Within ML-r2SCAN meta-GGA, Nb₂InC (niobium indium carbide) (P6₃/mmc) is found to have a phonon-limited resistivity at 300 K of 21.3 μΩ cm.

Within ML-r2SCAN meta-GGA, MnFe₂SnC (C2/m) is found to have a phonon-limited resistivity at 300 K of 61 μΩ cm.

Within ML-r2SCAN meta-GGA, Ba₆AuN₂ (C2/m) is found to have a phonon-limited resistivity at 300 K of 91 μΩ cm.

YCu₄Ga₈ (I4/mmm) was studied in ML-r2SCAN meta-GGA, where its phonon-limited resistivity at 300 K equals 20.0 μΩ cm.

Within ML-r2SCAN meta-GGA, Be₂SnPb₃N₄ (Pm) is found to have a phonon-limited resistivity at 300 K of 31.9 μΩ cm.

DyCaIrAu (F4̄3m) was studied in ML-r2SCAN meta-GGA, where its phonon-limited resistivity at 300 K equals 11.3 μΩ cm.

Within ML-r2SCAN meta-GGA, Sc₃ZrH₄S₂ (P3m1) is found to have a phonon-limited resistivity at 300 K of 33.2 μΩ cm.

Within ML-r2SCAN meta-GGA, ThRhSi₂ (Cmcm) is found to have a phonon-limited resistivity at 300 K of 30.9 μΩ cm.

Within ML-r2SCAN meta-GGA, Y₂AlGa₂ (P4/mbm) is found to have a phonon-limited resistivity at 300 K of 42.2 μΩ cm.

Within ML-r2SCAN meta-GGA, Ti₄ZnGeC₂ (P6̄m2) is found to have a phonon-limited resistivity at 300 K of 23.7 μΩ cm.

SrCoMnN₂ (Pmmn) was studied in ML-r2SCAN meta-GGA, where its phonon-limited resistivity at 300 K equals 55 μΩ cm.

Within ML-r2SCAN meta-GGA, CoPdAl₂ (P4/mmm) is found to have a phonon-limited resistivity at 300 K of 6.6 μΩ cm.